Estimates for ideal, clean interfaces

estimated r²SCAN+rVV10 predicts that Fd-3m ZrW2(100) on P63/mmc Ti3AlC2(0001) has an ideal work of separation of 4.23 J/m^2. estimated r²SCAN+rVV10 gives the tetragonal Zr2Ni(101)/tetragonal TiH2(101) interface an ideal work of separation of 2.41 J/m^2. estimated r²SCAN+rVV10 gives the tetragonal ZrH2(101)/cubic Ni(110) interface an ideal work of separation of 3.36 J/m^2. estimated r²SCAN+rVV10 gives the cubic TiN(100)/cubic ScPt3(100) interface an ideal work of separation of 2.46 J/m^2. estimated r²SCAN+rVV10 predicts that the tetragonal YB4(100)/monoclinic Pt6Si5(001) interface has an ideal work of separation of 2.99 J/m^2. estimated r²SCAN+rVV10 predicts that the tetragonal Ba2ZnN2(001)/orthorhombic CsPbBr3(010) interface has an ideal work of separation of 0.97 J/m^2. estimated r²SCAN+rVV10 gives the hexagonal Nb5N6(0001)/orthorhombic Ag2O3(010) interface (remark: this method failed a lab check: work of separation) an ideal work of separation of 5.84 J/m^2. estimated r²SCAN+rVV10 predicts that the cubic AlSb(110)/cubic C(111) interface has an ideal work of separation of 3.28 J/m^2. estimated r²SCAN+rVV10 gives the TiAl(101)/fluorite-type CdF2(110) interface (remark: this method failed a lab check: a work of adhesion's change between two substrates) an ideal work of separation of 2.13 J/m^2. estimated r²SCAN+rVV10 predicts that Pm-3m SrHg(111) on Pm-3m LaCd(111) has an ideal work of separation of 1.99 J/m^2. estimated r²SCAN+rVV10 predicts that the cubic Fe4N(100)/tetragonal Ta2B(101) interface has an ideal work of separation of 4.99 J/m^2. estimated r²SCAN+rVV10 predicts that the cubic Si(100)/cubic RuS2(100) interface has an ideal work of separation of 1.83 J/m^2. estimated r²SCAN+rVV10 gives the cubic NiSi2(111)/cubic KBr(100) interface (remark: this method failed a lab check: work of separation) an ideal work of separation of 0.32 J/m^2. estimated r²SCAN+rVV10 gives P4/mmm CoPt(100) on I4/m Zr5Te4(110) an ideal work of separation of 2.52 J/m^2. estimated r²SCAN+rVV10 predicts that the cubic DyH2(110)/tetragonal Hf3Ge2(110) interface has an ideal work of separation of 2.52 J/m^2. estimated r²SCAN+rVV10 predicts that the monoclinic Ga2O3(100)/monoclinic HgCdO2(11-1) interface has an ideal work of separation of 0.8 J/m^2. estimated r²SCAN+rVV10 gives the hexagonal MoP(10-10)/orthorhombic Ag2SiO3(001) interface (remark: this method failed a lab check: work of separation) an ideal work of separation of 1.74 J/m^2. estimated r²SCAN+rVV10 gives the monoclinic CoGe(110)/hexagonal PdTe(10-10) interface an ideal work of separation of 1.89 J/m^2. estimated r²SCAN+rVV10 gives P4mm BaTiO3(210) on C2/c ZnSiO3(100) an ideal work of separation of 1.49 J/m^2. estimated r²SCAN+rVV10 predicts that the tetragonal Ba2HfS4(001)/orthorhombic GeAsSe(001) interface has an ideal work of separation of 0.32 J/m^2. estimated r²SCAN+rVV10 predicts that the cubic Ti3AlN(110)/cubic KH(100) interface (remark: this method failed a lab check: work of separation) has an ideal work of separation of 1.28 J/m^2. estimated r²SCAN+rVV10 gives the cubic Rb3AuO(110)/cubic Ge(110) interface an ideal work of separation of 0.63 J/m^2. estimated r²SCAN+rVV10 predicts that the cubic ZnS(100)/hexagonal ZnO(10-10) interface has an ideal work of separation of 1.21 J/m^2. estimated r²SCAN+rVV10 gives the cubic LaH2(111)/4H SiC(0001)A interface (remark: this method failed a lab check: work of separation) an ideal work of separation of 2.5 J/m^2. estimated r²SCAN+rVV10 gives Pnma Ni2Ge(001) on Fm-3m BaO(100) (remark: this method failed a lab check: work of separation) an ideal work of separation of 1.57 J/m^2. estimated r²SCAN+rVV10 gives the trigonal Tm2O2S(0001)/tetragonal Bi2O2Se(101) interface an ideal work of separation of 0.63 J/m^2. estimated r²SCAN+rVV10 predicts that the cubic GaN(110)/orthorhombic InS(010) interface has an ideal work of separation of 1.78 J/m^2. estimated r²SCAN+rVV10 gives P-6m2 NbN(10-10) on Fm-3m Co(111) an ideal work of separation of 3.34 J/m^2. estimated r²SCAN+rVV10 gives the Ca(001)/VSi-terminated A15-type V3Si(001) interface (remark: this method has passed no lab check, and failed one on pairs that react) an ideal work of separation of 2.29 J/m^2. estimated r²SCAN+rVV10 predicts that the cubic LaPb3(110)/W(100) [Im-3m] interface has an ideal work of separation of 2.81 J/m^2. estimated r²SCAN+rVV10 gives Pm-3m HfRu(111) on Pm-3m VIr3(111) an ideal work of separation of 4.75 J/m^2. estimated r²SCAN+rVV10 predicts that the tetragonal MoO2(100)/orthorhombic CaCl2(010) interface (remark: this method failed a lab check: work of separation) has an ideal work of separation of 0.61 J/m^2.